A fitted model's guesses for materials that may not exist.

* Ca0.5Pb0.5Zr0.5Hf0.5O3/LaY0.75Ga0.25O3 heterojunction, pseudomorphic on BaTiO3(001): an ML model of a dielectric-dependent hybrid with spin–orbit coupling (remark: this method failed a lab check) hole barrier from the first layer into the second 1.04 eV
* Ba0.5Pb0.5Hf0.5Ti0.5O3/PbTiO3 on LaInO3(001): an ML model of a dielectric-dependent hybrid with spin–orbit coupling (remark: this method failed a lab check) hole barrier from the first layer into the second -0.50 eV
* β-Al0.75In0.25GaO3/β-Al1.5Ga0.5O3 on β-Ga2O3(−201): an ML model of a dielectric-dependent hybrid with spin–orbit coupling (remark: this method failed a lab check) hole barrier from the first layer into the second 0.42 eV
* Sr0.5Pb0.5Zr0.75Hf0.25O3/Ba0.5Pb0.5SnO3 on SrHf0.25Ti0.75O3(001): an ML model of a dielectric-dependent hybrid with spin–orbit coupling (remark: this method failed a lab check) hole barrier from the first layer into the second 0.90 eV
* PbSnO3/LaY0.5Al0.5O3 heterojunction, pseudomorphic on PbSnO3(001): an ML model of a dielectric-dependent hybrid with spin–orbit coupling (remark: this method failed a lab check) hole barrier from the first layer into the second 0.66 eV
* CaGe0.5Sn0.5O3/PbGeO3 heterojunction, pseudomorphic on SrTiO3(001): an ML model of a dielectric-dependent hybrid with spin–orbit coupling (remark: this method failed a lab check) hole barrier from the first layer into the second -1.38 eV
* Sr0.5Ca0.5Zr0.75Ti0.25O3/Pb0.5Sr0.5SnO3 heterojunction, pseudomorphic on KTaO3(001): an ML model of a dielectric-dependent hybrid with spin–orbit coupling (remark: this method failed a lab check) hole barrier from the first layer into the second -0.87 eV
* Ba0.5Ca0.5Zr0.75Ge0.25O3/CaSnO3 heterojunction, pseudomorphic on SrHf0.5Ge0.5O3(001): an ML model of a dielectric-dependent hybrid with spin–orbit coupling (remark: this method failed a lab check) hole barrier from the first layer into the second 0.40 eV
* Bi0.5La0.5ScO3/SrSn0.75Hf0.25O3 heterojunction, pseudomorphic on LaScO3(001): an ML model of a dielectric-dependent hybrid with spin–orbit coupling (remark: this method failed a lab check) hole barrier from the first layer into the second 1.35 eV
* β-Al1.25In0.25Ga0.5O3/β-Ga1.25Al0.75O3 heterojunction, pseudomorphic on β-Al1.25Ga0.75O3(010): an ML model of a dielectric-dependent hybrid with spin–orbit coupling (remark: this method failed a lab check) hole barrier from the first layer into the second -0.14 eV
* β-Al1.25In0.5Ga0.25O3/β-Ga1.25Al0.75O3 heterojunction, pseudomorphic on β-Y2O3(−201): an ML model of a dielectric-dependent hybrid with spin–orbit coupling (remark: this method failed a lab check) hole barrier from the first layer into the second 0.01 eV
* LaScO3/PbTiO3 heterojunction, pseudomorphic on LaScO3(001): an ML model of a dielectric-dependent hybrid with spin–orbit coupling (remark: this method failed a lab check) hole barrier from the first layer into the second -1.13 eV
* β-Al0.5In0.25Ga1.25O3/β-Al1.5Ga0.5O3 on β-Ga2O3(−201): an ML model of a dielectric-dependent hybrid with spin–orbit coupling (remark: this method failed a lab check) hole barrier from the first layer into the second 0.52 eV
* β-AlGaO3/β-In0.25Al0.75GaO3 heterojunction, pseudomorphic on β-Al1.5In0.25Ga0.25O3(001): an ML model of a dielectric-dependent hybrid with spin–orbit coupling (remark: this method failed a lab check) hole barrier from the first layer into the second -0.13 eV
* SrTi0.75Sn0.25O3/PbSnO3 heterojunction, pseudomorphic on SrTiO3(001): an ML model of a dielectric-dependent hybrid with spin–orbit coupling (remark: this method failed a lab check) hole barrier from the first layer into the second -0.62 eV
* Sr0.5Ba0.5HfO3/AgNbO3 heterojunction, pseudomorphic on KTaO3(001): an ML model of a dielectric-dependent hybrid with spin–orbit coupling (remark: this method failed a lab check) hole barrier from the first layer into the second -1.14 eV